Learned estimates of DFT results for real and hypothetical materials (not simulated directly):

TiSb₂/H-terminated diamond(100) contact by ML-r²SCAN with HSE06 band edges (remark: this method failed a lab check) => Schottky barrier Φ_n 4.9 eV
Zr2Si on β-Ga2O3(100) by ML-r²SCAN with HSE06 band edges (remark: this method failed a lab check) => Schottky barrier Φ_n 0.1 eV
WNi4 on diamond(001) by ML-r²SCAN with HSE06 band edges (remark: this method failed a lab check) => Schottky barrier Φ_n 4.4 eV
SnP₃/CdS(0001) contact by ML-r²SCAN with HSE06 band edges (remark: this method failed a lab check) => Schottky barrier Φ_n 0.3 eV
Pt₅Ga₃/β-Ga₂O₃(-201) contact by ML-r²SCAN with HSE06 band edges (remark: this method failed a lab check) => Schottky barrier Φ_n 0.7 eV
TiPt₃/Si(100) contact, with Hf segregated at the interface by ML-r²SCAN with HSE06 band edges (remark: this method failed a lab check) => Schottky barrier Φ_n 0.5 eV
ZrAg/InAlAs₂(001) contact by ML-r²SCAN with HSE06 band edges (remark: this method failed a lab check) => Schottky barrier Φ_n 0.4 eV
ErSi/GaN(10-10) contact by ML-r²SCAN with HSE06 band edges (remark: this method failed a lab check; 4f levels left out) => Schottky barrier Φ_n 1.0 eV